Estimates for ideal, clean interfaces

* film of MoB2(10-11) (R-3m) on KYS2(0001) (R-3m): surrogate r²SCAN+rVV10 (remark: this method failed a lab check: work of separation) work of separation W_sep 0.47 J m-2
* film of Y5Ge3(0001) (P6_3/mcm) on PdAs2(111) (Pa-3): surrogate r²SCAN+rVV10 work of separation W_sep 3.16 J m-2
* film of MgPd(100) (Pm-3m) on Sb2Te3(0001) (R-3m): surrogate r²SCAN+rVV10 (remark: this method failed a lab check: work of separation) work of separation W_sep 1.33 J m-2
* film of BaAg5(11-21) (P6/mmm) on AlGaN2(100) (Pmc2_1) [wurtzite (11-20)]: surrogate r²SCAN+rVV10 (remark: this method failed a lab check: work of separation) work of separation W_sep 1.3 J m-2
* film of K3As(0001) (P6_3/mmc) on HfSe2(0001) (P-3m1): surrogate r²SCAN+rVV10 work of separation W_sep 0.52 J m-2
* film of Nb2Se(001) (C2/m) on Sc2C(0001) (P-3m1): surrogate r²SCAN+rVV10 work of separation W_sep 2.19 J m-2
* film of Nb3Ge(100) (Pm-3n) on YbHg(100) (Pm-3m): surrogate r²SCAN+rVV10 work of separation W_sep 2.79 J m-2
* film of PdCoO2(01-12) (R-3m) on Ti2O(01-11) (P-3m1): surrogate r²SCAN+rVV10 work of separation W_sep 3.51 J m-2
* film of NbB(001) (Cmcm) on WSi2(001) (I4/mmm): surrogate r²SCAN+rVV10 work of separation W_sep 4.29 J m-2
* Pm-3m Ba3SnO(110) on F-43m GaAs(110): surrogate r²SCAN+rVV10 (remark: this method failed a lab check: work of separation) work of separation W_sep 0.96 J m-2
* P-3m1 TiS2(0001) on I-42d CuPN2(100): surrogate r²SCAN+rVV10 work of separation W_sep 0.73 J m-2
* film of Y3Ge4(001) (Cmcm) on ZrTe5(021) (Cmcm): surrogate r²SCAN+rVV10 work of separation W_sep 1.39 J m-2
* film of KCl(110) (Fm-3m) on Ta2O5(100) (C2/c): surrogate r²SCAN+rVV10 work of separation W_sep 0.45 J m-2
* film of Zr2Se(100) (Pnnm) on Ni2Ge(100) (Pnma): surrogate r²SCAN+rVV10 work of separation W_sep 2.09 J m-2
* film of Ca(111) (Fm-3m) on HfSi(210) (Pnma): surrogate r²SCAN+rVV10 work of separation W_sep 1.65 J m-2
* film of Be(10-11) (P6_3/mmc) on CdS(110) (F-43m): surrogate r²SCAN+rVV10 (remark: this method failed a lab check: work of separation) work of separation W_sep 1.32 J m-2